Estimated by a model fitted to DFT

1. P21/m Ta2Se3(10-1) on C2/m TaSb2(001): ML-r2SCAN+rVV10 ideal work of separation (W_sep) 1.22 J/m²